Learned estimates of DFT results (not first-principles results).

SnRh$_{4}$Ca$_{2}$S$_{3}$ in P$\bar{4}$m2, tetragonal by ML-r²SCAN -> elastic tensor component C$_{12}$ 92 GPa
SrNi$_{3}$O in Pnma, orthorhombic by ML-r²SCAN -> elastic tensor component C$_{12}$ 72 GPa
MnCoGa2 in P21/c by ML-r²SCAN -> elastic tensor component C$_{12}$ 77 GPa
IrGaMg$_{2}$O$_{6}$ in P2$_{1}$/c, monoclinic by ML-r²SCAN -> elastic tensor component C$_{12}$ 141 GPa
InRhLa in P2$_{1}$/c, monoclinic by ML-r²SCAN -> elastic tensor component C$_{12}$ 61 GPa
C$_{2}$H$_{8}$Cl$_{3}$CuNO in P$\bar{1}$, triclinic by ML-r2SCAN+rVV10 -> elastic tensor component C$_{12}$ 14 GPa
TbRh₂Ge₂ in I4/mmm by ML-r²SCAN -> elastic tensor component C$_{12}$ 115 GPa
Co$_{2}$USi$_{2}$ in I4/mmm, tetragonal by ML-r²SCAN -> elastic tensor component C$_{12}$ 83 GPa
In$_{2}$MgLi$_{5}$ in R$\bar{3}$m, rhombohedral by ML-r²SCAN -> elastic tensor component C$_{12}$ 14 GPa
CPF in P3m1, trigonal by ML-r2SCAN+rVV10 -> elastic tensor component C$_{12}$ 36 GPa
La2Rh3Zn4Ga in P-4m2 by ML-r²SCAN -> elastic tensor component C$_{12}$ 80 GPa
Bi$_{2}$Ga$_{4}$Mg in P4$_{2}$/mnm, tetragonal by ML-r2SCAN+rVV10 -> elastic tensor component C$_{12}$ 41 GPa